Values estimated by a neural network for real and hypothetical materials

formula & symmetry & case & theory & remark & result \\
\hline
GaAsO$_{4}$ (gallium(III) arsenate) & No. 152 & point defect Cr$_{\mathrm{Ga}}$ & ML-r2SCAN with HSE06 band edges & further charges may be stable & transition level above valence band (0/-1) 5.25 eV \\
Hf$_{3}$Si$_{2}$(110)/tetragonal ThS$_{2}$(101) junction, fit 3 & - & - & ML-r2SCAN+rVV10 & this method failed a lab check & work of separation 2.37 J/m² \\
CdSe/Al$_{0.6875}$Ga$_{0.3125}$As$_{0.25}$Sb$_{0.75}$ interface, (110) orientation, at the in-plane lattice constant of InP & - & - & ML-HSE06 + spin-orbit coupling & this method failed a lab check & electron barrier from the first layer into the second 1.00 eV \\
CeO$_{2}$(110) grown on KErS$_{2}$(10$\bar{1}$4) & - & - & ML-r2SCAN+rVV10 with HSE06 band edges & 4f levels left out & valence offset (film less substrate) -1.96 eV \\
H$_{5}$Li$_{3}$Mg & No. 140 & - & ML-DFT (r2SCAN) & without LO-TO splitting & top optical phonon 1514 cm-1 \\
In$_{2}$NiO$_{4}$ & No. 91 & - & ML-hybrid DFT (HSE06) & - & electronic permittivity 4.16 \\
LaSb$_{6}$Y$_{5}$ & No. 187 & - & ML-r2SCAN+rVV10 & - & plasma frequency 1.69 eV \\
Ho9Ta2NbO21 & I-42m & - & ML-DFT (r2SCAN) & without LO-TO splitting & top optical phonon 843 cm-1 \\
glassy 68Nb$_{2}$O$_{5}$–18La$_{2}$O$_{3}$–14Al$_{2}$O$_{3}$ (mol%) & - & - & ML-r2SCAN with HSE06's shift & a learned potential made the glass; this method failed a lab check & predicted Tauc gap 4.34 eV \\
C$_{2}$Ni$_{3}$O$_{15}$Tl & No. 2 & - & ML-r2SCAN+U & - & mean electron mass 12.7 m_e \\
SrZn2Si2O7 & Cmcm & C on O's site & ML-DD-RSH-CAM & further charges may be stable & transition level above valence band (+1/0) 3.82 eV \\
In0.5Ga0.5As/AlAs on Si0.5Ge0.5(001) & - & - & ML-HSE06 + spin-orbit coupling & this method failed a lab check & electron barrier from the first layer into the second 0.37 eV \\
Nb$_{3}$Cu gate electrode on amorphous HfO$_{2}$ & - & - & ML-DFT (r2SCAN) & a learned potential made the glass; this method failed a lab check & effective work function 3.79 eV \\
Bi(0001) on MoO2(100) (tugarinovite structure) & - & - & ML-r2SCAN+rVV10 & this method failed a lab check & work of separation 0.51 J/m² \\
amorphous Dy0.6In0.4O1.5 on In2AsP & - & - & ML-r2SCAN with hybrid band edges & a learned potential made the glass; this method failed a lab check; 4f levels left out & electron barrier 1.25 eV \\
Hg0.5625Zn0.4375S/GaAs0.75Sb0.25 on In0.375Ga0.625As(001) & - & - & ML-HSE06 + spin-orbit coupling & this method failed a lab check & electron barrier from the first layer into the second 0.61 eV \\
Ag$_{9}$Cu$_{11}$ & No. 8 & - & ML-DFT (r2SCAN) & - & plasma frequency 7.56 eV \\
AgMg$_{3}$Pd$_{4}$ & No. 166 & (11$\bar{2}$0) surface & ML-DFT (r2SCAN) & - & work function 4.28 eV \\
MoV$_{3}$W$_{3}$ & No. 2 & - & ML-DFT (r2SCAN) & - & plasma frequency 5.82 eV \\
Ag$_{6}$FeZn$_{3}$ & No. 11 & (100) surface & an ML model of the study of adsorption in HSE06+D4 (starting from r2SCAN's structures) & - & adsorption energy of H by HSE06+D4 -0.06 eV \\
amorphous Zr14Se86 & - & - & ML-r2SCAN+rVV10 & a learned potential made the glass & density 4.45 g/cm³ \\
SrTaMn5B2N5 & P63/mmc & - & ML-DFT (r2SCAN) & - & plasma frequency 1.84 eV \\
monolayer PtTe2 on Pt(111) & - & - & ML-r2SCAN+rVV10 & - & unrelaxed work of separation 1.79 J/m² \\
Ag2CdGeS4 & Pmn21 & P on S's site & ML-hybrid DFT (HSE06) & further charges may be stable & transition level above valence band (0/-1) 0.96 eV \\